Estimated by a model fitted to DFT

Task: estimate the surrogate r2SCAN result for Cd on the Si site paired with a Si vacancy in charge state 0 in SiC (3C).
Answer: long-range migration barrier 4.96 eV

Task: estimate the surrogate HSE06 result for mobile interstitial Cr in charge state +3 in ZnTe (zinc-blende).
Answer: rate-limiting migration barrier 1.2 eV

Task: estimate the ML-predicted r2SCAN result for Ga migration by the interstitial mechanism in ZnSe (space group F-43m) (zinc-blende, charge +3).
Answer: activation energy for migration 1.27 eV

Task: estimate the ML-estimated HSE06 result for W interstitial [+4] in HfO2 (monoclinic).
Answer: diffusion barrier 2.69 eV

Task: estimate the estimated r2SCAN result for vacancy-assisted Te on O sites (with V_O) with charge +2 in garnet Y3Al5O12.
Answer: migration enthalpy 2.73 eV

Q: What does ML-estimated HSE06 give for interstitial Te diffusion in WS2 (space group P63/mmc) (bulk 2H, charge -2)?
A: The migration barrier is 1.18 eV.

Task: estimate the ML-estimated r2SCAN result for Nb(i) [+2] in GaP (zinc-blende).
Answer: kinetic barrier to long-range diffusion 1.81 eV

Q: What does surrogate r2SCAN give for interstitial iron diffusion in Al2O3 (space group R-3c) (corundum, charge 0)?
A: The rate-limiting migration barrier is 2.17 eV.

Q: What does estimated r2SCAN give for substitutional P on the O sublattice diffusing with a O vacancy in charge state +1 in MgO (space group Fm-3m) (rock-salt)?
A: The migration energy is 2.96 eV.

Q: What does estimated r2SCAN give for N_O + V_O complex, q = +3 in ZnO (wurtzite)?
A: The hopping barrier for long-range diffusion is 1.41 eV.

Task: estimate the estimated r2SCAN result for Be_int in the +2 charge state in ZrO2 (space group P42/nmc) (tetragonal).
Answer: diffusion barrier 1.22 eV

Q: What does ML-predicted r2SCAN give for Zn atom at an interstitial site [+2] in β-Si3N4?
A: The kinetic barrier to long-range diffusion is 0.05 eV.

Q: What does ML-estimated HSE06 give for Ga_In–V_In pair carrying total charge -3 in In2O3 (bixbyite)?
A: The diffusion barrier is 2.12 eV.

Q: What does ML-estimated r2SCAN give for the -6 state of Cu on Ti moving with a neighbouring V_Ti in TiO2 (anatase)?
A: The migration energy is 1.97 eV.

Q: What does surrogate r2SCAN give for sulfur hopping via vacancies in Y2O3 (space group Ia-3) (bixbyite, on O's site, paired with a vacancy of O, charge +2)?
A: The migration enthalpy is 1.87 eV.

Task: estimate the ML-estimated r2SCAN result for migration of interstitial C in GeO2 (space group P3121) (α-quartz, charge 0).
Answer: migration barrier 2.25 eV

Q: What does surrogate r2SCAN give for Ga migration by the interstitial mechanism in Ge (space group Fd-3m) (diamond-cubic, charge -1)?
A: The rate-limiting migration barrier is 0.82 eV.

Q: What does surrogate r2SCAN give for O_int^-2 in zinc-blende GaAs?
A: The migration barrier is 1.86 eV.

Q: What does estimated r2SCAN give for vacancy-mediated Re_C (V_C partner) carrying total charge -1 in diamond?
A: The hopping barrier for long-range diffusion is 7.7 eV.

Task: estimate the ML-estimated r2SCAN result for the Te_Zr-V_Zr pair in ZrN (rock-salt).
Answer: activation energy for migration 3.77 eV

Q: What does estimated r2SCAN give for interstitial Si atoms carrying total charge +2 in bulk 2H-WSe2?
A: The activation energy for migration is 1.33 eV.

Q: What does surrogate HSE06 give for Li(Al) diffusing via V(Al) with charge -5 in AlAs (zinc-blende)?
A: The long-range migration barrier is 1.75 eV.

Task: estimate the ML-predicted r2SCAN result for N_int, q = -1 in LaAlO3 (space group R-3c) (rhombohedral).
Answer: migration barrier 1.34 eV

Task: estimate the surrogate HSE06 result for substitutional Se on the O sublattice diffusing with a O vacancy in charge state +2 in La2O3 (space group P-3m1) (hexagonal).
Answer: kinetic barrier to long-range diffusion 1.69 eV